ML estimates for possibly hypothetical materials (not first-principles results).

With ML-r2SCAN+U, we obtain for monoclinic ZrTa2H18C14O13 (space group C2/c, no. 15) a G of 10.2 GPa. With ML-r2SCAN meta-GGA, we obtain for CuFeSiS4 (space group I-4) (at 300 K) a lattice contribution to thermal conductivity in the isotopically pure limit of 8.6 W/m-K.